Estimates for ideal, clean interfaces

Crystal & Theory & Remark & Work of separation [J/m²] \\
\hline
Pm-3n W(100) on F-43m BeS(100) & surrogate r2SCAN+rVV10 & this method failed a lab check: work of separation & 2.81 \\